Surrogate-model predictions

Crystal; Symmetry; Case; Functional; Remark; Result
tetragonal strontium titanate; -; P–W defect pair (P_Ti–W_Ti); ML-estimated HSE06; -; association energy (positive if bound) for neutral pair from neutral constituents 0.07 eV
zinc-blende GaAs; F-43m; As on Ga's site next to Ni on Ga's site; estimated HSE06; shallow levels aren't counted; (−1/0) CTL above the VBM 1.04 eV
4H-silicon carbide; -; Ba–Se defect pair (Ba_Si–Se_Si); estimated HSE06; shallow levels aren't counted; (−2/−1) CTL above the VBM 2.85 eV
rhombohedral lanthanum aluminate; -; Lu–Re defect pair (Lu_La–Re_Al); ML-HSE06; shallow levels aren't counted; (+2/+3) CTL above the VBM 2.28 eV
beta-silicon nitride; P63/m, hexagonal; Nb–P defect pair (Nb_Si–P_Si); ML-estimated HSE06; -; association energy (positive if bound) for neutral pair from neutral constituents 1.84 eV
zirconium silicate; I41/amd, tetragonal; Sb–Zn defect pair (Sb_Si–Zn_Zr); estimated HSE06; -; association energy (positive if bound) for neutral pair from neutral constituents 4.9 eV
C; Fd-3m; Ga on C's site next to interstitial N; ML-HSE06; shallow levels aren't counted; (0/+1) CTL above the VBM 0.61 eV
2H-WS2; P63/mmc; La on W's site next to interstitial Cl; ML-estimated HSE06; -; association energy (positive if bound) for (La_W–Cl_i)[−2] from La_W[−2] + Cl_i[0] 0.95 eV
β-Ga2O3; C2/m; Ga on O's site next to Na on Ga's site; ML-predicted HSE06; -; association energy (positive if bound) for (Ga_O–Na_Ga)[+3] from Ga_O[+5] + Na_Ga[−2] 4.92 eV
IGZO; P2/m, monoclinic; P–vacancy defect pair (P_Ga–V_Zn), ordered alloy; ML-estimated HSE06; -; association energy (positive if bound) for neutral pair from neutral constituents 5.19 eV
cubic indium phosphide; F-43m, cubic; Sr–Ta defect pair (Sr_In–Ta_In); estimated HSE06; -; association energy (positive if bound) for (Sr_In–Ta_In)[+1] from Sr_In[−1] + Ta_In[+2] 0.71 eV
zinc-blende GaSb; F-43m; As on Ga's site next to Si on Sb's site; estimated HSE06; -; association energy (positive if bound) for (As_Ga–Si_Sb)[+1] from As_Ga[+2] + Si_Sb[−1] 0.6 eV
zincblende boron arsenide; F-43m, cubic; interstitial Br (Br_i) diffusion, +3 charge state; ML-estimated HSE06; -; migration barrier 2.33 eV
cubic scandium oxide; -; vacancy–Mn defect pair (V_Sc–Mn_i); surrogate HSE06; shallow levels aren't counted; (0/+1) CTL below the CBM 4.35 eV
m-hafnium oxide; -; I–Ta defect pair (I_O–Ta_Hf); surrogate HSE06; -; association energy (positive if bound) for (I_O–Ta_Hf)[+6] from I_O[+5] + Ta_Hf[+1] -0.92 eV
ordered Hf0.5Zr0.5O2; Pc, monoclinic; Cu–Sc defect pair (Cu_Hf–Sc_Hf), ordered alloy; estimated HSE06; shallow levels aren't counted; (−3/−2) CTL above the VBM 1.97 eV